Approximate values: calculated results with some random noise added.

Within the approximate hybrid DFT (HSE06) approximation, the binding energy (positive if they attract) (Fermi level at the valence band's top) for interstitial C next to interstitial H in diamond cubic Si (Fd-3m) takes the value 2.14 eV.
In the approximate r²SCAN+rVV10 with HSE06 band edges description of cubic SrTe(100) grown on tetragonal InGaSb₂(100) [zincblende (110)], the valence offset (film less substrate) is about -1.00 eV.
With exchange and correlation described by approximate r²SCAN with HSE06 band edges, the electron barrier for the ErPt₂/6H-SiC(0001̄) interface (remark: this method failed its lab check; 4f levels left out) is about 0.52 eV.
According to approximate hybrid DFT (HSE06), the binding energy (positive if they attract) (v_C(+1) + v_C(+2) → v_C–v_C(+3)) for V_{C}-V_{C} in 4H-SiC equals -0.29 eV.
Within approximate hybrid DFT (HSE06), the transition level above valence band (-2/-3) for V_{Si}-Ga_{Si} in 4H-SiC (P6₃mc) (remark: Ga_Si–v_Si can rearrange into a lower defect) comes to about 3.37 eV.
This section concerns Mg in place of Al or Ga at the interface of Al0.25Ga0.75As on GaAs(001) (1.56×10¹⁴ per cm²), whose energy relative to the main interface site (in place of Ga, in the interior of Al0.25Ga0.75As) in approximate hybrid DFT (HSE06) is 0.0 eV.
Using approximate DFT (r2SCAN), we find that the vacancy formation energy for the In–vacancy pair moving on the Cu sublattice in Cu is 1.32 eV.
If approximate PBE0 is used for V_{La}-N_{O} in rhombohedral LaAlO₃, the resulting transition level above valence band (+2/+1) is about 1.46 eV.
